Li6Ba2SrO6 [R-3]
functional: ML-DFT (r2SCAN)
ΔE_f: -2.22 eV atom⁻¹

fcc Ag(110) on a triclinic Fe3Al2Si3(001) substrate
functional: ML-r2SCAN+rVV10 with HSE06 band edges
remark: this method failed a lab check
barrier height Φ_Bn: 0.91 eV